ZnMnGa₄S₈ (P-4), interstitial manganese, at the chemical potential limit most favorable to the defect | ML-r2SCAN+rVV10 with HSE06 band edges (remark: further charges may be stable) | formation energy with Fermi level in mid gap: 1.47 eV
YPS (Pmn2₁), hydrogen-on-sulfur substitution, at the chemical potential limit most favorable to the defect | ML-r2SCAN with HSE06 band edges (remark: further charges may be stable) | formation energy with Fermi level in mid gap: 1.41 eV
Bi₁₂SnO₂₀ (I23), interstitial nickel | an ML model of the study of a defect (r2SCAN, against HSE06's band edges) (remark: further charges may be stable) | defect's formation energy in mid-gap, under the growth that favours it: 1.21 eV
Ga₂GeS (I-42d), sulfur antisite on the germanium site, at the chemical potential limit most favorable to the defect | ML-r2SCAN with HSE06 band edges (remark: further charges may be stable) | formation energy with Fermi level in mid gap: 1.04 eV
double perovskite Ba₂MgMoO₆, molybdenum antisite on the magnesium site, at the chemical potential limit most favorable to the defect | ML-r2SCAN with HSE06 band edges (remark: further charges may be stable) | formation energy with Fermi level in mid gap: -2.72 eV
MgHgSe2 (I-42d), Se on Hg's site, in the growth that favours it most | ML-r2SCAN+rVV10 with HSE06 band edges (remark: further charges may be stable) | formation energy with Fermi level in mid gap: 1.51 eV
magnesium selenite (Pnma), chromium-on-magnesium substitution, at the chemical potential limit most favorable to the defect | ML-r2SCAN with HSE06 band edges (remark: further charges may be stable) | formation energy with Fermi level in mid gap: 1.40 eV
PtSnSe (Pca2₁), interstitial sulfur, at the chemical potential limit most favorable to the defect | ML-r2SCAN with HSE06 band edges (remark: further charges may be stable) | formation energy with Fermi level in mid gap: 2.55 eV